Output of a DFT surrogate (not simulated directly):

With ML-r²SCAN, we obtain for BaAg3GaSe4 in C2/m an effective mass (holes) of 0.57 m₀.
With ML-r2SCAN+U+rVV10, we obtain for Fr5U3SnBr23 in I4mm an effective mass (holes) of 8.6 m₀.
With ML-r²SCAN, we obtain for ordered Rb0.5Li0.5InO in Cm an effective mass (holes) of 0.75 m₀.
With ML-r2SCAN+rVV10, we obtain for alpha-CaCl2·4H2O an effective mass (holes) of 5.2 m₀.
Calculations on K3Y2BiS6 in C2/m with ML-r²SCAN yield an effective mass (holes) of 1.84 m₀.
Calculations on K3Sb2Cl9 in P-3m1 with ML-r2SCAN+rVV10 yield an effective mass (holes) of 0.90 m₀.
Calculations on C13H10N2O6S in P-1 with ML-r2SCAN+rVV10 yield an effective mass (holes) of 8.4 m₀.
Calculations on Ba6YSc3Sb2S18 in Ama2 with ML-r2SCAN+U yield an effective mass (holes) of 2.45 m₀.